Note: every value here is a machine-learned estimate of the named method's result; none was calculated or measured. Some random noise has been added.

For an overlayer of Nb(110) on Al2O3(11-20) (corundum structure) with O at a dose of 8.4e14 cm^-2 at the buried interface (remark: not checked against measurements), surrogate r2SCAN gives the relaxed work of adhesion as about 1.9 J/m2.
The predicted relaxed separation work for CuZn(110) in contact with FeSi-type CoSi(110) across an interface containing O at a coverage of 3/4 ML (remark: not checked against measurements), using surrogate r2SCAN, is 0.6 J/m2.
System: the Rh(111)/Ta-ended tungsten carbide-type TaN(0001) interface after the addition of 1.2e15 S atoms per square centimetre (remark: not checked against measurements); functional: surrogate r2SCAN; separation energy per unit area (after relaxation, impurity kept on the side that minimizes the energy): 1.12 J/m2.
Note on the Au(111)/Pd-ended delafossite-type PdCoO2(0001) junction incorporating 0.57 ML of Cl (remark: this method has passed no lab check, and failed one on pairs that react): relaxed adhesion energy (work per area to split the interface, minimized over which surface keeps the impurity) with surrogate r2SCAN+rVV10 is 0.72 J/m².
The surrogate r2SCAN+rVV10 data give the relaxed interfacial work of separation for Cu(001)/Sr-ended SrMoO3(001) (cubic perovskite structure) with Cl at 1/4 monolayer coverage between film and substrate (remark: this method has passed no lab check, and failed one on pairs that react) as 0.5 J/m².
In the case of TiN(001) on Ti-ended 312 MAX-type Ti3SiC2(0001) with 6.2 atoms of C per square nanometre trapped beneath the film (remark: this method has passed no lab check, and failed one on pairs that react), the relaxed interfacial work of separation from surrogate r2SCAN+rVV10 is 2.2 J/m2.
Applied to Ag(001) deposited over 1.1e15 atoms/cm² of N on Ti-ended 211 MAX-type Ti2SC(0001) (remark: this method has passed no lab check, and failed one on pairs that react), surrogate r2SCAN+rVV10 gives the interfacial work of separation (both surfaces relaxed, impurity retained by the one that binds it more strongly) as 1.3 J/m².
The table lists the surrogate r2SCAN+rVV10 relaxed separation work for the Ru(0001)/rock salt-type MgO(001) boundary decorated with 13.6 atoms/nm² of H (remark: this method failed a lab check: a work of adhesion's change between two substrates) as 0.6 J/m2.
For the Ir(001)-on-corundum-type Ga2O3(11-20) interface carrying O at an areal density of 10.4 nm^-2 (remark: this method failed a lab check: a work of adhesion's change between two substrates), the surrogate r2SCAN+rVV10 relaxed separation work (lower of the values for leaving the impurity on the film or on the substrate) is 0.89 J/m².
For a system consisting of A-type sesquioxide-type La2O3(0001) coated with Bi(0001), with Mg at an areal density of 10.8 nm^-2 at the boundary (remark: this method failed a lab check: a work of adhesion's change between two substrates), the surrogate r2SCAN+rVV10 work of adhesion (energy per area to part the interface into relaxed surfaces, leaving the impurity where the energy is lower) is about 1.1 J/m².
